# A fitted model's guesses for materials that may not exist

## Sc6PtNi5 (#65)
ML-r2SCAN meta-GGA results
Debye temperature θ_D: 358 K

## Y6P2TeS3 (#95)
ML-r2SCAN meta-GGA results
Debye temperature θ_D: 382 K

## Fe4AuI4Br12Cl3 (P1)
ML-r2SCAN+U+rVV10 results
Debye temperature θ_D: 121 K

## AcLaHo4O4 (#139)
ML-r2SCAN meta-GGA results
Debye temperature θ_D: 290 K

## Ni2PdAl3 (#123)
ML-r2SCAN meta-GGA results
Debye temperature θ_D: 476 K

## La4RuTe2 (#12)
ML-r2SCAN meta-GGA results
Debye temperature θ_D: 187 K

## Y4NiGa12 (#229)
ML-r2SCAN meta-GGA results
Debye temperature θ_D: 374 K

## NiPd7Pt4 (#164)
ML-r2SCAN meta-GGA results
Debye temperature θ_D: 293 K